# Neural-network predictions for known or invented materials (not calculations)

ML-r2SCAN+rVV10 with HSE06 band edges gives a film of Pb(001) on MgAl2O4(001) an electron barrier of 3.19 eV.
ML-r²SCAN predicts that a (1 0 1)-oriented surface of Pd4Mn (No. 87) has a work function of 4.50 eV.
ML-r2SCAN+U gives Co2Mn3Fe(VO4)6 (P1) an electron effective mass of 5.8 electron masses.
ML-r2SCAN+rVV10 gives amorphous Al38Hf37La25 oxide (remark: a learned potential made the glass) a Young's modulus of 120 GPa.
ML-r²SCAN predicts that LaYGe2O7 (No. 5) has a formation energy of -2.81 eV per atom.
ML-r2SCAN+rVV10 gives TiInBa2Se5 (No. 36) a shear modulus of 22.6 GPa.
ML-r2SCAN+rVV10 gives AgY3Na2Se6 (No. 12) a formation energy of -1.79 eV per atom.
ML-r2SCAN+rVV10 with HSE06 band edges predicts that Ru(0001)/ML HfS2 (remark: this method failed a lab check) has an electron barrier of 0.41 eV.
ML-RPBE predicts that a (2 1 0)-oriented surface of CoZr4Ge3 (No. 6) has an adsorption energy of OH by RPBE of -1.55 eV.
ML-r²SCAN gives ordered MgSe0.8S0.2 (No. 160) a static dielectric constant of 6.6.
ML-HSE06 gives a S-on-Mg antisite (S_Mg) in Zn2MgSe2S (No. 4) (remark: further charges may be stable) a transition level above valence band (0/-1) of 1.85 eV.
ML-r2SCAN+rVV10 predicts that Tl2Te5 in bilayer form (remark: this method failed a lab check) has a work of separation of 0.368 J/m².
ML-r²SCAN gives Ba and Ge on each other's sites in BaGe2PbSeO8 (P212121) (charge: 0) an energy to exchange two nearby atoms of 4.35 eV.
ML-r²SCAN gives a neutral Zr-site vacancy (V_Zr) in Zr6Li6HI18 (No. 1) (Zr-rich conditions) a formation energy of 1.12 eV.
ML-r²SCAN gives amorphous Fe54Ta16B17Y13 (remark: a learned potential made the glass) a density of 8.49 g/cm³.
ML-r2SCAN+rVV10 predicts that GeBi4Te6Se8S2 (No. 8) has a formation energy of -0.21 eV per atom.
ML-r²SCAN gives a (0 0 1)-oriented surface of Sn3ZnRh4La2 (No. 1) a work function of 3.59 eV.
ML-r2SCAN with HSE06 band edges predicts that the interface between WIr3 and InP(001) (remark: this method failed a lab check) has an electron barrier of 0.38 eV.
ML-r²SCAN predicts that a (11-24)-oriented surface of ZnHf4GeC2 (No. 187) has a surface energy of 1.98 J/m².
ML-r²SCAN predicts that a (01-15)-oriented surface of Ir9Ni27Zr4Ca8 (No. 166) has a surface energy of 1.87 J/m².
ML-r2SCAN and r2SCAN+rVV10 gives CsSmCdSe3 (Cmcm) an electronic permittivity of 5.16.
ML-r²SCAN gives Zn2Co3Ba (No. 191) a predicted band gap of 0.00 eV.
ML-r2SCANh gives Ti9Mg4Ba2O24 (No. 1) (remark: without LO-TO splitting) a highest zone-center phonon of 850 cm⁻¹.
ML-r²SCAN predicts that a (1 1 -1)-oriented surface of TaHfGdCa3O9 (No. 14) has a surface energy of 1.27 J/m².